Estimated by a model fitted to DFT

[ML-predicted DFT-HSE06] monoclinic hafnium dioxide (space group P2_1/c), (Li_i–O_Hf) defect complex: binding energy (positive if they attract) (between neutral defects) = 3.76 eV
[ML-DFT-HSE06] 4H-SiC (space group P63mc), Be on Si's site next to Sb on C's site: binding energy (positive if they attract) (Be_Si(0) + Sb_C(+2) → Be_Si–Sb_C(+2)) = 3 eV
[estimated DFT-HSE06] c-indium sesquioxide, (Te_O–F_O) defect complex: binding energy (positive if they attract) (between neutral defects) = 0.31 eV
[estimated DFT-HSE06] β-Ga2O3 (space group C2/m), La on Ga's site next to Li on Ga's site: binding energy (positive if they attract) (La_Ga(0) + Li_Ga(-2) → La_Ga–Li_Ga(-2)) = 0.31 eV